Approximate values from a learned model for real and hypothetical materials (not first-principles results).

We ran ML-r2SCAN on cubic In₄GeS₄ (space group Pa-3) and found that its εs is 11.6. We ran ML-r2SCAN on Ni on SiGe(110) and found that its specific interfacial energy is -0.75 J/m^2.